Estimates for ideal, clean interfaces

formula	functional	remark	result
Li (110) deposited on Mg-terminated MgB$_2$ (0001) (aluminium diboride structure)	surrogate r²SCAN+rVV10	this method has passed no lab check, and failed one on pairs that react	ideal work of separation (W$_{sep}$) 1.4 J/m²
AlP (110) [F$\bar{4}$3m] covered by ScPt (110) [Pm$\bar{3}$m]	surrogate r²SCAN+rVV10	this method failed a lab check: work of separation	separation work 1.8 J/m²